Estimated by a model fitted to DFT

crystal & theory & remark & result \\
\hline
SrF2(111) [Fm-3m]/AlAs(111)A [F-43m] & estimated r²SCAN+rVV10 & - & separation work 1.06 J m⁻² \\
AuSn(10-11) [P63/mmc]/Cr(100) [Im-3m] & estimated r²SCAN+rVV10 & - & separation work 2.71 J m⁻² \\
PdCoO2(0001) [R-3m]/LaS(100) [Fm-3m] & estimated r²SCAN+rVV10 & - & separation work 4.41 J m⁻² \\
CoAl(110) on ZnTiO3(10−14) (ilmenite structure) & estimated r²SCAN+rVV10 & this method failed a lab check: a work of adhesion's change between two substrates & ideal work of separation (W_sep) 1.82 J m⁻² \\